# Predictions of a model fitted to DFT for possibly hypothetical materials (not calculations)

Calculations on a film of Ho2O2Se(0001) on GeSb2Te4(0001) with ML-r²SCAN+rVV10 (remark: this method failed a lab check) yield a work of separation of 0.34 J/m². Calculations on amorphous Nb27Sc28Hf23Al22 oxynitride with 25% N with ML-r²SCAN with HSE06's shift (remark: a learned potential made the glass; this method failed a lab check) yield an estimated Tauc gap of 3.53 eV. Calculations on ordered Mg0.5Cd0.5Se (Cm) with ML-r²SCAN+rVV10 (remark: without LO-TO splitting) yield a highest zone-center phonon frequency of 293 cm⁻¹. Calculations on non-crystalline Nb0.66Ca0.24Zr0.1O2.09 with ML-r²SCAN with HSE06's shift (remark: a learned potential made the glass; this method failed a lab check) yield an estimated Tauc gap of 4.39 eV. With ML-r²SCAN+rVV10, we obtain for Ag2CuBr2F (Cmc21) a mean electron effective mass of 0.38 electron masses. With ML-r²SCAN, we obtain for a neutral Hg vacancy in K3PdHg2 (Immm) (Hg-rich) a formation energy of 0.74 eV. With ML-r²SCAN+rVV10, we obtain for the (10-12) facet of W3N2 (P-3m1) a work function of 4.53 eV. With ML-HSE06+SOC, we obtain for an InP/Al0.25Ga0.75Sb heterostructure (substrate: Al0.875Ga0.125Sb(001)) (remark: this method failed a lab check) an electron barrier from the first layer into the second of 0.64 eV.